A fitted model's guesses for possibly hypothetical materials (not calculations):

[ML-HSE06] Pr8Gd2Y2Se9S9(201) slab [C2], from the bulk band edges (remark: 4f levels left out): VBM depth below vacuum = 6.09 eV
[ML-r2SCAN] Mg2CoN [P63/mmc]: incompressibility = 94 GPa